Compound  Method  Remark  Estimated bandgap energy with band tails omitted [eV]
a-Ge30Te24As21Sb16S9  ML-HSE06 hybrid DFT  a learned potential made the glass  1.36